Output of a DFT surrogate for known or invented materials:

ML-r²SCAN gives tetragonal Ta3Ti2 [P4/mmm] an ωp,min of 3.02 eV. ML-r²SCAN+rVV10 gives K2PbSeS [P21/m] a vibrational free energy at 600 K of -225 meV/atom. ML-r²SCAN shifted to the HSE06 gap + spin-orbit coupling gives BiSeBr [P3m1] a birefringence Δn at 589 nm of 0.46. ML-r²SCAN predicts that cubic Ge3Ni3Sc3Tb2Ti [F-43m] (remark: 4f moments left out) has a spin polarization P of the electric current of 11 %.